Within ML-r2SCAN, La2NiRuAu2 in P-4m2, no. 115 is found to have a cell volume per atom of 21.4 Å³ per atom.

Within ML-PBEsol, ZnPd5F4 in C2, no. 5 is found to have a cell volume per atom of 13.4 Å³ per atom.

Within ML-HSE06, K2Hg3Ge2Se8 in Aea2, no. 41 is found to have a cell volume per atom of 29.9 Å³ per atom.

Within ML-r2SCAN, V5Cr4As in P4/mmm is found to have a cell volume per atom of 13.2 Å³ per atom.

Within ML-r²SCAN+rVV10, SbAgF6 in I-4m2, no. 119 is found to have a cell volume per atom of 16.1 Å³ per atom.

BaScMgRuO6 in C2/c, no. 15 was studied in ML-r2SCAN, where its cell volume per atom equals 12.7 Å³ per atom.

K2SrOs2O7 in I4/mmm was studied in ML-r2SCAN, where its cell volume per atom equals 13.4 Å³ per atom.

LaAg2SnGe in I4mm, no. 107 was studied in ML-r2SCAN, where its cell volume per atom equals 22.6 Å³ per atom.

Within ML-r²SCAN+rVV10, Gd5Sb3As2Se10 in P1 is found to have a cell volume per atom of 25.7 Å³ per atom.

PrMnPb in P6_3/mmc, no. 194 was studied in ML-r2SCAN, where its cell volume per atom equals 26.5 Å³ per atom.

CaIr2Cu4 in P-1 was studied in ML-r2SCAN, where its cell volume per atom equals 15.0 Å³ per atom.

Within ML-r2SCAN, Nd2MgPtO6 in P2_1/c, no. 14 is found to have a cell volume per atom of 12.2 Å³ per atom.

GeSAgP in P4/nmm, no. 129 was studied in ML-r2SCAN, where its cell volume per atom equals 21.1 Å³ per atom.

TmYbGa in C2/m, no. 12 was studied in ML-r2SCAN, where its cell volume per atom equals 25.4 Å³ per atom.

Ti3TaCo4 in R-3m, no. 166 was studied in ML-r2SCAN, where its cell volume per atom equals 13.6 Å³ per atom.

Within ML-r²SCAN+U, Bi2Se2O7 in Cc, no. 9 is found to have a cell volume per atom of 15.4 Å³ per atom.